tetragonal Cu5Ir2Pt3Rh10 in I-4m2 by ML-r2SCAN -> shear modulus of elasticity 114 GPa
Ca3NiIr2Sn2Al in Amm2 by ML-r2SCAN -> shear modulus of elasticity 37.3 GPa
tetragonal Li4Ge2Te3Se3 in I-42d by ML-r²SCAN+rVV10 -> shear modulus of elasticity 11.4 GPa
orthorhombic AgPtAsS2 in Cmc21 by ML-r²SCAN+rVV10 -> shear modulus of elasticity 28.3 GPa
Ta2Pd2Au2InAl in P-4m2 by ML-r2SCAN -> shear modulus of elasticity 31.0 GPa
hexagonal Mg2In4Bi2Pt in P-62m by ML-r²SCAN+rVV10 -> shear modulus of elasticity 11.9 GPa
monoclinic Sr4Ge2Ga3 in C2/m by ML-r2SCAN -> shear modulus of elasticity 29.4 GPa
hexagonal MnOsSb2 in P-6m2 by ML-r2SCAN -> shear modulus of elasticity 55 GPa
LaAgSi in P63/mmc by ML-r2SCAN -> shear modulus of elasticity 42.9 GPa
rhombohedral BaAg3S3 in R-3 by ML-r2SCAN -> shear modulus of elasticity 13.7 GPa
orthorhombic LaPb2 in Pnma by ML-r2SCAN -> shear modulus of elasticity 21.1 GPa
Rb2Mg4MnO4(ClO4)(OH)8 in P-1 by ML-r2SCAN -> shear modulus of elasticity 13.1 GPa
monoclinic InAl(PO4)2 in C2/m by ML-r2SCAN -> shear modulus of elasticity 77 GPa
hexagonal Fe2Co3Mg in P63/mmc by ML-r2SCAN -> shear modulus of elasticity 66 GPa
tetragonal Ta8Cr3H8Rh in P4/mmm by ML-PBEsol -> shear modulus of elasticity 81 GPa
tetragonal Sc2NiAu in P4/mmm by ML-r2SCAN -> shear modulus of elasticity 41.7 GPa
rhombohedral Bi2Ti3O9 in R-3m by ML-r²SCAN+rVV10 -> shear modulus of elasticity 74 GPa
orthorhombic S2Cu2B3 in Cmcm by ML-r2SCAN -> shear modulus of elasticity 45.1 GPa
Li3LaO4 in Pmn21 by ML-r2SCAN -> shear modulus of elasticity 33.3 GPa
triclinic RbScCo3F10 in P1 by ML-r2SCAN -> shear modulus of elasticity 23.8 GPa
monoclinic La3Sc3Sn2Se in Pm by ML-r2SCAN -> shear modulus of elasticity 34.3 GPa
hexagonal YTiVFe3 in P63mc by ML-PBEsol -> shear modulus of elasticity 55 GPa
K2V6CrTcO20 in Amm2 by ML-r²SCAN+U -> shear modulus of elasticity 25.3 GPa
monoclinic NaMoSiO5 in C2/c by ML-r2SCAN -> shear modulus of elasticity 61 GPa